Estimates, from a fitted model

Each compound, then its ML-estimated band gap [eV]
Mn3Ag2SiTe2S4, 1.99
Y2.4Ho0.6Mg0.5SiS7, 2.70
Pb1.3Sn1.7O4, 2.34
NiHf0.2Ti0.8O3, 2.54
YNaGeS4, 3.08
NaYbTiO4 (P4/nmm), 3.95
Al4Li2O7, 7.74
Li2BaSiS4, 4.22
NaCaSbSe3, 1.73
CuGa0.2Cr0.8O2, 2.99
SnZnBaSe4, 2.28
NiY3Nd5O13, 3.49
Gd3Cs3P4Se16, 2.24
Li0.9Ag0.1Ba2AlS4, 3.66
Tl2V0.2Ge1.8Se5, 1.40
CrTiSbO6, 2.27
Bi2InIO4, 2.02
Li3As6N11, 3.49
YLiSe2, 2.86
K2Cu2MoS4, 1.82
Co0.4S0.6, 0.52
ZnRbCO3F, 6.22
NbK2AgSe4, 2.15
Mn4Sr3LaO12, 1.67
Hg2NF, 2.13
NbCaAsO2, 0.84
SnS1.9Se0.1, 2.06
ZnO0.99Se0.01, 3.21
Ni2VO7As, 2.46
Co4Sb2I3, 1.30
Sr3LaScO6 (R-3c), 5.00
Mg3H2Mo2O10, 4.36